Hi all, just a reminder that the ML-estimated Poisson's ratio of B$_4$S is 0.15.